Estimated by a model fitted to DFT

zinc-blende boron monoarsenide (#216), Cr_i migration, charge state +1; ML-estimated r²SCAN; migration barrier 2.06 eV
3C-carborundum (#216), diffusion of Si-site I via Si vacancies, charge state -1; ML-estimated r²SCAN; migration barrier 4.61 eV
zinc-blende ZnS (#216), Pt_i migration, charge state +1; surrogate HSE06; migration barrier 0.49 eV
Al2O3 (R-3c), Cr migration by the interstitial mechanism, corundum, charge 0; surrogate HSE06; migration barrier 2.98 eV
zircon-type ZrSiO4 (#141), La_i migration, charge state +3; ML-estimated r²SCAN; migration barrier 0.61 eV
zinc-blende ZnTe (#216), Pt_i migration, charge state 0; ML-HSE06; migration barrier 0.53 eV
monoclinic hafnium dioxide (#14), Fe_i migration, charge state 0; ML-estimated HSE06; migration barrier 2.33 eV
ZnSe (F-43m), As migration by the interstitial mechanism, zinc-blende, charge -1; estimated r²SCAN; migration barrier 0.75 eV